Estimates, from a fitted model

# ML-estimated formation energy [eV/atom]; ML-estimated thermal conductivity κ [W/m·K]; ML-estimated Debye temperature [K]
LiTl₃Te₂: -0.46, 0.50, 112
FeI3 (P21/c): -0.30, 1.1, 118
Rb₆CdCl₈: -2.10, 0.8, 168
Mn3Pt2: -0.44, 25, 316
MgNb₂Bi₂P₂Se₆: -0.71, 1.0, 227
KS₂ (potassium tetrasulfide): -0.80, 1.3, 213
Ta5Ge3 (I4/mcm): -0.39, 10, 348
BFeIn: -0.07, 11, 388
Mo₀.₀₃₉₄Nb₀.₉₄₅₆O₂: -2.76, 3.0, 560
Zn₂C (Fm-3m, cubic): 0.17, 14, 518
TlSb₃: -0.02, 7.2, 138
GeBi₈S₆Se₇: -0.34, 0.55, 176
InF (indium monofluoride): -1.80, 3.8, 194
RbSeNO₃F₄: -1.24, 0.68, 186
Eu₃Co₂Hg₁₅: -0.26, 11, 127
GdO3Y: -3.86, 2.9, 438
AuIF₆: -1.27, 0.66, 145
AsCuH₃N₅: 0.21, 3.3, 328
VIO₄: -1.51, 1.9, 288
CoBr₃ (cobalt(III) bromide): -0.59, 1.3, 147
Te₂GeH₄O₁₀: -1.24, 2.8, 411
CaZrAlO4F: -3.70, 3.7, 565
NdIO: -2.98, 2.9, 203
Ni(AlH₄)₂: -0.02, 10, 531
GeBi: 0.00, 13, 165
MnZnF₆: -2.57, 2.9, 385
CaFeH₅: -0.33, 3.7, 527
Te₂GeH₄Se₁₀ (Fddd, orthorhombic): -0.10, 0.79, 177
Ba₃ZnCl₈: -2.60, 0.8, 207
CoGe₂ (cobalt digermanide): -0.14, 33, 397
Rb₅Al₃Br₁₄: -1.77, 0.48, 121
Fe₁.₃₁Ga₁.₆₉O₄: -2.00, 6.5, 518